Surrogate-model predictions

formula; method; remark; result
film of TiSe (10-10) (P63/mmc) on TlInSe2 (211) (I4/mcm); estimated r²SCAN+rVV10; this method failed a lab check: work of separation; interface separation energy 0.5 J m-2
film of Ti5Se4 (110) (I4/m) on V3Ge (110) (Pm-3n); estimated r²SCAN+rVV10; -; interface separation energy 2.7 J m-2
film of ErSb (100) (Fm-3m) on Ni3B (010) (Pnma); estimated r²SCAN+rVV10; -; interface separation energy 2.8 J m-2
P63/mmc VP(10-10) on Fm-3m TiC(100); estimated r²SCAN+rVV10; -; interface separation energy 2.6 J m-2
Im-3m W(110) on Pnma TiB(101); estimated r²SCAN+rVV10; -; interface separation energy 4.9 J m-2
film of Cu2O (111) (Pn-3m) on Rb2Te (111) (Fm-3m); estimated r²SCAN+rVV10; -; interface separation energy 1 J m-2
film of BiF3 (010) (Pnma) on GaN (10-10) (P63mc); estimated r²SCAN+rVV10; -; interface separation energy 1.1 J m-2
film of IrO2 (110) (P42/mnm) on Lu (0001) (P63/mmc); estimated r²SCAN+rVV10; -; interface separation energy 6.1 J m-2
Pm-3m TiTc(111) on Fm-3m Cu(100); estimated r²SCAN+rVV10; -; interface separation energy 3.4 J m-2
film of CaMg2N2 (0001) (P-3m1) on B6P (0001) (R-3m); estimated r²SCAN+rVV10; -; interface separation energy 2 J m-2
Ir(111) on CaWO4(112) (scheelite structure); estimated r²SCAN+rVV10; this method failed a lab check: a work of adhesion's change between two substrates; work of interfacial separation per unit area 0.8 J m-2
film of YGe (001) (Cmcm) on CaGeN2 (001) (I-42d); estimated r²SCAN+rVV10; this method failed a lab check: work of separation; interface separation energy 2.1 J m-2